Estimated by a model fitted to DFT

{"formula": "c-In2O3", "case": "nearest-neighbor pair of a Zr_In substitution and Ca substituting for In", "xc": "surrogate HSE06", "remark": "shallow levels aren't counted", "energy of the +1/0 transition above the valence band top [eV]": 0.32}
{"formula": "silicon", "case": "Sn_Si substitution beside Cl at a Si site", "xc": "ML-HSE06", "remark": "shallow levels aren't counted", "+2/+1 ionization level above the VBM [eV]": 0.55}
{"formula": "rutile TiO2", "sg": "P42/mnm", "case": "F-on-O substitution paired with one Fe atom in an interstitial position at nearest-neighbour distance", "xc": "ML-HSE06", "remark": "shallow levels aren't counted", "ε(+1/0) − E_V [eV]": 3.17}
{"formula": "4H-SiC", "case": "one Si atom in place of a host C atom and the Cl_Si substitutional defect side by side", "xc": "ML-predicted HSE06", "remark": "shallow levels aren't counted", "thermodynamic +2/+1 level above the valence band [eV]": 1.07}
{"formula": "polar orthorhombic HfO2", "case": "nearest-neighbor pair of lutetium replacing a hafnium atom and a copper atom occupying a hafnium site", "xc": "surrogate HSE06", "remark": "shallow levels aren't counted", "ε(-3/-4) above the valence band maximum [eV]": 3.1}
{"formula": "ZrSiO4", "sg": "I41/amd", "case": "nearest-neighbour configuration of the Mg-on-Si substitution and substitutional As on the O site", "xc": "surrogate HSE06", "remark": "shallow levels aren't counted", "+3/+1 level, VBM-referenced [eV]": 2.2}
{"formula": "α-quartz SiO2", "case": "complex of B substituting for Si and an extra, interstitial O atom", "xc": "ML-estimated HSE06", "remark": "shallow levels aren't counted", "transition level above valence band (-1/-3) [eV]": 5.49}
{"formula": "fluorite CaF2", "case": "nearest-neighbor pair of Ta in place of one Ca atom and Sc at a Ca site", "xc": "ML-estimated HSE06", "remark": "shallow levels aren't counted", "energy of the +1/0 transition above the valence band top [eV]": 7.75}